A fitted model's guesses for known or invented materials (not simulated directly).

Zn3CdO4 in Pmn21, No. 31 by ML-DFT-r2SCAN => average lattice thermal conductivity κ_L at 300 K without isotope scattering (Boltzmann transport equation, r2SCAN) 14 W/(m K)
Ca2Ge8Te5Se5 in C2, at 300 K by ML-DFT-r2SCAN => phonon thermal conductivity of the isotopically pure crystal 0.8 W/(m K)
La2BeGeO6 in C2, No. 5 by ML-r2SCAN+rVV10 => average lattice thermal conductivity κ_L at 300 K without isotope scattering (Boltzmann transport equation, r2SCAN) 7 W/(m K)
BaBe2P2 in P-3m1, No. 164 by ML-r2SCAN+rVV10 => average lattice thermal conductivity κ_L at 300 K without isotope scattering (Boltzmann transport equation, r2SCAN) 11 W/(m K)